Rough figures, taken from calculations and perturbed at random.

What does approximate r²SCAN (Ansatz, on VASP's structure, force limit: 0.01) give for the ΔE_seg (bulk reference) of P_Si in the film at the a-Ti0.50Si0.50/Si interface (sample 8, site 2, neighbors: 2 Ti, 4 Si)? about -0.1 eV.
Within the approximate HSE06 + SOC approximation, the ΔE_seg (bulk reference) for Sn for Ge in plane 1 (site 3, with 1 Ni, 1 Ge and 2 Si as neighbours) at a contact of amorphous Ni0.50(Si,Ge)0.50 on Si0.5Ge0.5, sample 2 takes the value -0.3 eV.
For the gallium impurity occupying silicon site 1 in plane 3, surrounded by 4 Si, at an amorphous Ti0.50Si0.50 contact on silicon (sample 2), the ΔE_seg (bulk reference) at the approximate HSE06 + SOC level of theory is about -1.4 eV.
What does approximate HSE06 + SOC give for the ΔE_seg (bulk reference) of the phosphorus impurity occupying silicon site 1 in plane 3, surrounded by 4 Si, at an amorphous Ti0.33Si0.67 contact on silicon (sample 2)? -0.7 eV.
The short answer is that the approximate r²SCAN (VASP, relaxed, spin orbit: False) ΔE_seg (bulk reference) for the indium impurity occupying silicon site 3 in plane 3, surrounded by 4 Si, at an amorphous Ni0.50Si0.50 contact on silicon (sample 4) is about -0.20 eV.
Property: ΔE_seg (bulk reference); system: Si-site Al at the junction of amorphous Ti0.50(Si,Ge)0.50 with Si0.5Ge0.5 (sample no. 4, layer 3, site no. 1, local environment: 3 Ge, 1 Si); approximate HSE06 + SOC value: about -0.91 eV.
Approximate r²SCAN (VASP, relaxed) | B_Si in the film at the a-Ti0.50Si0.50/Si interface (sample 17, site 10, neighbors: 6 Ti, 1 Si) | ΔE_seg (bulk reference) | about -0.6 eV
For a-Ti0.50(Si,Ge)0.50/Si0.5Ge0.5 (contact sample 22, dopant: P on Ge, plane 4, site 3, NN: 2 Ge, 2 Si), the approximate r²SCAN (VASP, unrelaxed) ΔE_seg (bulk reference) is about -0.52 eV.
Approximate r²SCAN (VASP, relaxed, spin orbit: False) predicts the ΔE_seg (bulk reference) for the In_Si defect coordinated to 1 Ti and 4 Si at site 1 in plane 2 of Si/a-Ti0.50Si0.50 junction sample 3 to be -1.52 eV.
Note on a-Ti0.62(Si,Ge)0.38/Si0.5Ge0.5 contact sample 3 with Sb incorporated on Ge site 3 (layer 1, neighbouring atoms: 3 Ti, 1 Ge, 2 Si): ΔE_seg (bulk reference) with approximate HSE06 + SOC is about -0.88 eV.
For the phosphorus impurity occupying silicon site 2 in plane 3, surrounded by 4 Si, at an amorphous Zr0.50Si0.50 contact on silicon (sample 2), the ΔE_seg (bulk reference) expected from approximate HSE06 + SOC is about -0.55 eV.
Our approximate HSE06 + SOC estimate of the ΔE_seg (bulk reference) for As_Si in the film at the a-Ti0.62Si0.38/Si interface (sample 1, site 8, neighbors: 6 Ti, 2 Si) is about -0.96 eV.
Approximate r²SCAN (VASP, relaxed, force limit: 0.01) predicts the ΔE_seg (bulk reference) for a-Ti0.50(Si,Ge)0.50/Si0.5Ge0.5 (contact sample 4, dopant: P on Ge, plane 3, site 4, NN: 3 Ge, 1 Si) to be about -0.51 eV.
With approximate r²SCAN (VASP, relaxed), the ΔE_seg (bulk reference) for the As_Si defect coordinated to 2 Ti and 2 Si at site 2 in plane 1 of Si/a-Ti0.50Si0.50 junction sample 10 is -1.34 eV.
